Estimated by a model fitted to DFT

crystal	theory	remark	interfacial work of separation [J/m²]
hexagonal YGa<sub>2</sub>(11-20) deposited on orthorhombic Y<sub>4</sub>C<sub>5</sub>(100)	ML-predicted r2SCAN+rVV10	-	1.5
Ce(111) on GaPO4(01−12) (berlinite structure)	ML-predicted r2SCAN+rVV10	this method failed a lab check: a work of adhesion's change between two substrates	2.3
orthorhombic TaB(010) deposited on tetragonal Mo<sub>2</sub>B(101)	ML-predicted r2SCAN+rVV10	-	5.8
rhombohedral RbSmO<sub>2</sub>(10-11) deposited on monoclinic In<sub>2</sub>Si<sub>2</sub>O<sub>7</sub>(010)	ML-predicted r2SCAN+rVV10	-	1.4
tetragonal Hf<sub>3</sub>Te<sub>2</sub>(001) deposited on hexagonal Ti<sub>2</sub>AlC(0001)	ML-predicted r2SCAN+rVV10	-	2.3
I4/mmm HfH2(101) on P4/mmm K2PtCl4(201)	ML-predicted r2SCAN+rVV10	this method failed a lab check: work of separation	0.4
cubic DyH<sub>2</sub>(111) deposited on cubic Nb<sub>3</sub>Pt(111)	ML-predicted r2SCAN+rVV10	-	2.8
cubic VIr<sub>3</sub>(110) deposited on tetragonal MoO<sub>2</sub>(101)	ML-predicted r2SCAN+rVV10	-	3.4